formula  space group  theory  formation energy from the elements [eV/atom]
Ca24Hf3IrO32  Pm-3m  ML-r²SCAN  -3.18
strontium lead gallium oxide SrPbGa4O8  P21  ML-HSE06  -2.02
scandium manganese germanide Sc3Mn4Ge4  Immm  ML-r²SCAN  -0.58
yttrium magnesium hydride YMg3H8  Pm-3m  ML-r²SCAN  -0.29
beryllium gallium nitride Be3GaN3  P-31m  ML-r²SCAN  -0.83
ScSi3Sn  Cmcm  ML-r²SCAN  -0.21
platinum hafnium oxide Pt2HfO6  Pbcn  ML-r²SCAN  -1.63
silver bromide AgBr2  C2/m  ML-r2SCAN+rVV10  -0.28